# Machine-learning estimates (not simulated directly)

According to ML-r2SCAN, rhombohedral ZrNb2Co9 (No. 166) has a plasma energy of 2.60 eV. According to ML-r2SCAN, tetragonal PrAlGe (No. 109) has a plasma energy of 1.48 eV. At the ML-r2SCAN+rVV10 level, cubic Sr3La2Sc4Bi27 (No. 202) shows a plasma energy of 3.22 eV. At the ML-r2SCAN level, Ca2RhGe6 (P3m1) shows a plasma energy of 3.73 eV. According to ML-r2SCAN, tetragonal YZr2Sn (No. 123) has a plasma energy of 3.24 eV. According to ML-r2SCAN, tetragonal La4Ag (No. 87) has a plasma energy of 3.06 eV. According to ML-r2SCAN, orthorhombic Zr4Ru3Zn (No. 47) has a plasma energy of 3.61 eV. At the ML-r2SCAN level, orthorhombic TaTi8Mn5VFe3 (No. 65) shows a plasma energy of 3.64 eV. According to ML-r2SCAN, Pd12PtBi3 (P4/mmm) has a plasma energy of 2.31 eV. At the ML-r2SCAN level, orthorhombic Sc2SbSi2 (No. 65) shows a plasma energy of 4.07 eV. According to ML-r2SCAN, tetragonal Nb5MoBi2 (No. 115) has a plasma energy of 2.80 eV. According to ML-r2SCAN, Fe3Si2GePt2Rh6 (Cmmm) has a plasma energy of 3.57 eV.